Estimated by a model fitted to DFT

crystal & theory & remark & work of separation W$_{sep}$ [J m-2] \\
\hline
film of Pd$_{4}$Se(110) on AlP(110) & ML-predicted r²SCAN+rVV10 & this method failed a lab check: work of separation & 2.58 \\
Cmcm Sr3Sn2O7(100) on F-43m LiZnP(110) & ML-predicted r²SCAN+rVV10 & - & 0.78 \\
film of NdCd(100) on Sr$_{3}$Ti$_{2}$O$_{7}$(001) & ML-predicted r²SCAN+rVV10 & this method failed a lab check: work of separation & 1.97 \\
film of ZrCoBi(100) on Ba$_{2}$ZrO$_{4}$(001) & ML-predicted r²SCAN+rVV10 & - & 1.35 \\
film of TiCoSb(110) on KSmS$_{2}$(10$\bar{1}$4) & ML-predicted r²SCAN+rVV10 & - & 1.07 \\
film of TiW(111) [bcc (111)] on Ti(0001) & ML-predicted r²SCAN+rVV10 & - & 5.05 \\
film of BaNb$_{7}$O$_{9}$(001) on VH$_{2}$(110) & ML-predicted r²SCAN+rVV10 & - & 1.78 \\
film of Nb$_{3}$B$_{2}$(100) on InGaSb$_{2}$(100) [zincblende (110)] & ML-predicted r²SCAN+rVV10 & this method failed a lab check: work of separation & 2.62 \\
film of Cu$_{3}$NbS$_{4}$(100) on t-ZrO$_{2}$(001) & ML-predicted r²SCAN+rVV10 & - & 0.64 \\
film of HfRu(100) on Ba$_{2}$PbO$_{4}$(001) & ML-predicted r²SCAN+rVV10 & this method failed a lab check: work of separation & 3.31 \\
P4/mmm CuAu(110) on Fd-3m YIr2(111) & ML-predicted r²SCAN+rVV10 & - & 3.08 \\
Ti-terminated 211 MAX-type Ti$_{2}$AlC(0001)–Ti(0001) interface & ML-predicted r²SCAN+rVV10 & this method has passed no lab check, and failed one on pairs that react & 4.25 \\
molybdenum disilicide-type MoSi$_{2}$(101)–Ta(110) interface & ML-predicted r²SCAN+rVV10 & this method has passed no lab check, and failed one on pairs that react & 4.37 \\
film of Mg$_{2}$Sn(111) on InSe(0001) (P6$_{3}$/mmc) & ML-predicted r²SCAN+rVV10 & - & 0.41 \\
film of RuAl(100) on K$_{3}$Bi(10$\bar{1}$1) & ML-predicted r²SCAN+rVV10 & this method failed a lab check: work of separation & 1.62 \\
film of YPO$_{4}$(110) on Mg$_{2}$SiO$_{4}$(100) & ML-predicted r²SCAN+rVV10 & - & 0.88 \\
film of TaN(10$\bar{1}$1) (P$\bar{6}$m2) on Pt$_{3}$Ge$_{2}$(001) & ML-predicted r²SCAN+rVV10 & - & 3.44 \\
film of ScPt$_{3}$(110) on InTe(100) & ML-predicted r²SCAN+rVV10 & - & 2.32 \\
film of Ni$_{3}$Sn$_{4}$(20$\bar{1}$) on ZrB$_{2}$(10$\bar{1}$1) & ML-predicted r²SCAN+rVV10 & - & 2.75 \\
film of HoNiSb(110) on Si$_{3}$Ge(112) [diamond structure (110)] & ML-predicted r²SCAN+rVV10 & - & 2.14 \\
Pb(111) on NbC(110) (rock salt structure) & ML-predicted r²SCAN+rVV10 & this method has passed no lab check, and failed one on pairs that react & 1.96 \\
film of ZrW$_{2}$(100) on Pd$_{7}$Se$_{4}$(010) & ML-predicted r²SCAN+rVV10 & - & 4.56 \\
film of Zr$_{5}$Al$_{3}$C(0001) on Bi$_{2}$Se$_{3}$(0001) & ML-predicted r²SCAN+rVV10 & this method failed a lab check: work of separation & 2.39 \\
film of β-Co(100) on SiO$_{2}$(100) (I$\bar{4}$2d) & ML-predicted r²SCAN+rVV10 & this method failed a lab check: work of separation & 1.95 \\
film of Pd$_{3}$Te$_{2}$(010) on Ag$_{3}$Sn(100) & ML-predicted r²SCAN+rVV10 & - & 1.68 \\
film of Fe(110) on hexagonal C(0001) & ML-predicted r²SCAN+rVV10 & - & 0.81 \\
film of Cu$_{3}$Al(021) on CoGa(111) & ML-predicted r²SCAN+rVV10 & - & 3.53 \\
film of CoSi$_{2}$(111) on Ti$_{3}$B$_{4}$(001) & ML-predicted r²SCAN+rVV10 & - & 3.72 \\
P6/mmm BaAg5(11-21) on Pna21 CdP2(100) & ML-predicted r²SCAN+rVV10 & this method failed a lab check: work of separation & 1.33 \\
Pm-3m NbRh3(100) on Pnnm Pd2B(010) & ML-predicted r²SCAN+rVV10 & - & 3.99 \\
film of BaSnO$_{3}$(110) on RbYS$_{2}$(10$\bar{1}$4) & ML-predicted r²SCAN+rVV10 & - & 0.84 \\
film of TiO$_{2}$(100) (P4$_{2}$/mnm) on LaNbO$_{4}$(010) & ML-predicted r²SCAN+rVV10 & - & 0.69 \\